Estimates, from a fitted model

Table. ML-estimated highest phonon frequency [cm⁻¹].
antimony monoiodide, 152
Dy$_2$CdTe$_4$, 168
Gd$_{0.25}$Hf$_{0.75}$H$_{1.92}$, 1512
MnH8C5Br4N3, 2863
Se$_{0.05}$C$_{0.95}$, 1700
Tl$_2$PdBr$_6$, 244
Rb$_{14}$AgPt$_{16}$, 226
Hg$_{0.38}$Cd$_{0.62}$Se, 198